Neither calculated nor measured, every value below is a machine-learned model's estimate of what the named method would find. Some random noise has been added.

Next is the Er (hcp)/SiGe(001) heterointerface hosting substitutional Be (remark: an idealized interface), where surrogate r2SCAN puts the dopant segregation energy (best interface site relative to the semiconductor interior, negative if the interface is preferred) at -1.0 eV.
The surrogate HSE06 result for the binding energy (energy released when two neutral defects form a neutral pair) of the first-neighbour pair formed by the Sb_N substitutional defect and substitutional Se on the N site in Si3N4 is 1.00 eV.
The surrogate HSE06 number for the full dissociation energy (cost of separating the cluster into a vacancy and individual dopants, all neutral) of the Ge2CV complex in silicon is 1.50 eV.
Using surrogate r2SCAN, we find that the relaxed work of adhesion for an overlayer of Au(111) on BaO-ended cubic perovskite-type BaZrO3(001) with Cl at a dose of 2.3e14 cm^-2 at the buried interface (remark: not checked against measurements) is 0.2 J/m2.
Density functional theory with surrogate r2SCAN puts the segregation energy (negative when the best interface site is more stable than a site inside the semiconductor) for an interstitial O atom at the buried interface of Mo3Si (A15)-covered Si(110) (remark: an idealized interface) at -0.7 eV.
The entry for P substituting for O and As substituting for O on neighbouring sites in SnO2 (P42/mnm) records the surrogate HSE06 binding energy (cost of moving the two defects far apart, all species neutral) as about 1.16 eV.
We report the surrogate HSE06 defect-defect binding energy for a single Ti interstitial immediately neighbouring a single Li interstitial in rutile TiO2 (remark: all defects neutral) as -0.06 eV.
Going by surrogate r2SCAN, the relaxed separation energy per unit area for Ru(0001)/C-ended WC(0001) (tungsten carbide structure) with 5.5e14 atoms/cm² of H between film and substrate (remark: not checked against measurements) should be 3.9 J/m2.
For Fe at an interstitial site at an interface site in the ScIn3/SiGe(001) stack (remark: an idealized interface), the surrogate r2SCAN bulk-to-interface transfer energy (dopant energy at the best interface site minus that in the semiconductor) is about -2.3 eV.
Our surrogate r2SCAN estimate of the best-site segregation energy for an extra Nb atom between lattice sites at the plane of contact between CoSi2 and Ge(001) (remark: an idealized interface) is -3.8 eV.
The predicted neutral complex binding energy for one W atom in place of a host Mo atom as a nearest neighbour of an adsorbed Sc atom in monolayer MoS2, using surrogate HSE06, is about 1.9 eV.
The surrogate r2SCAN prediction for the relaxed adhesion energy (work per area to split the interface, minimized over which surface keeps the impurity) of Mg(0001) in contact with rock salt-type LiF(110) across an interface containing an amount of H equivalent to 1.00 ML (remark: not checked against measurements) is 0.68 J/m².
Checked the surrogate HSE06 pair dissociation energy (energy needed to split the neutral pair into isolated neutral defects) for the nearest-neighbour pair of Ni on the W sublattice and a single Co atom replacing W in monolayer WS2 and got 1.4 eV.
